Surrogate-model predictions

When tetragonal HfH2(101) covered by tetragonal MoSi2(101) is calculated with estimated r2SCAN+rVV10, the ideal work of separation (W_sep) is 2.9 J m-2. We ran estimated r2SCAN+rVV10 on Fm-3m Ir2P(100) on I-42d ZnCN2(110) (remark: this method failed a lab check: work of separation) and found that its ideal work of separation (W_sep) is 1.3 J m-2. When P6/mmm HfB2(10-11) on P63/mmc MoTe2(0001) is calculated with estimated r2SCAN+rVV10 (remark: this method failed a lab check: work of separation), the ideal work of separation (W_sep) is 0.7 J m-2. When R-3m KErTe2(10-14) on I-42d CuAlSe2(110) is calculated with estimated r2SCAN+rVV10, the ideal work of separation (W_sep) is 0.5 J m-2. When hexagonal Zr(0001) covered by tetragonal Hf2Si(101) is calculated with estimated r2SCAN+rVV10, the ideal work of separation (W_sep) is 3.6 J m-2. We ran estimated r2SCAN+rVV10 on hexagonal MoN(10-10) covered by cubic LaPd3(100) and found that its ideal work of separation (W_sep) is 3.1 J m-2. We ran estimated r2SCAN+rVV10 on B2 TbMg(100) covered by hexagonal LaZn5(0001) and found that its ideal work of separation (W_sep) is 2.6 J m-2. When orthorhombic Ni3B(010) covered by β-Mo2N(100) is calculated with estimated r2SCAN+rVV10, the ideal work of separation (W_sep) is 4.2 J m-2. When CuZn(110)/YB-terminated YB2(11−21) (aluminium diboride type) is calculated with estimated r2SCAN+rVV10 (remark: this method has passed no lab check, and failed one on pairs that react), the separation work is 2.6 J m-2. We ran estimated r2SCAN+rVV10 on NiAl(110)/ZrSiO4(100) (zircon type) (remark: this method failed a lab check: a work of adhesion's change between two substrates) and found that its separation work is 0.9 J m-2. When orthorhombic BaBr2(001) covered by tetragonal HfH2(112) is calculated with estimated r2SCAN+rVV10 (remark: this method failed a lab check: work of separation), the ideal work of separation (W_sep) is 0.7 J m-2. When Ru(0001)/HfSi2(111) (C49 type) is calculated with estimated r2SCAN+rVV10 (remark: this method has passed no lab check, and failed one on pairs that react), the separation work is 4.8 J m-2. When orthorhombic CaH2(011) covered by perovskite GdScO3(001) is calculated with estimated r2SCAN+rVV10, the ideal work of separation (W_sep) is 1.8 J m-2. When I4/mmm In(001) on Fm-3m YPo(100) is calculated with estimated r2SCAN+rVV10, the ideal work of separation (W_sep) is 1.1 J m-2. When hexagonal NbAu2(10-11) covered by hexagonal SrAg5(11-21) is calculated with estimated r2SCAN+rVV10, the ideal work of separation (W_sep) is 2.4 J m-2. When Al(001)/PtSi(011) (MnP type) is calculated with estimated r2SCAN+rVV10 (remark: this method has passed no lab check, and failed one on pairs that react), the separation work is 2.2 J m-2.